{"compound": "Dy₂HgO₄", "space_group": "P3̄m1", "method": "ML-r²SCAN", "shear modulus G [GPa]": 29.4}
{"compound": "Rb3NaIr2O8", "space_group": "C2/c", "method": "ML-r²SCAN", "shear modulus G [GPa]": 14.2}